Output of a DFT surrogate for known or invented materials (not first-principles results):

formula & method & remark & n-type barrier height [eV] \\
\hline
cubic NiAl(110) on top of tetragonal Zr$_{3}$GeO$_{8}$(001) & ML-r2SCAN+rVV10 with HSE06 band edges & this method failed a lab check & 1.31 \\
fcc Rh(111) on top of rhombohedral GeTe(11-20) & ML-r2SCAN+rVV10 with HSE06 band edges & this method failed a lab check & 0.54 \\
tetragonal Ni$_{3}$P(101) on top of tetragonal Pr$_{2}$O$_{2}$Te(103) & ML-r2SCAN+rVV10 with HSE06 band edges & this method failed a lab check; 4f levels left out & 1.28 \\
Im-3m Nb(110) on P63/mmc MoS2(0001) & ML-r2SCAN+rVV10 with HSE06 band edges & this method failed a lab check & 0.67 \\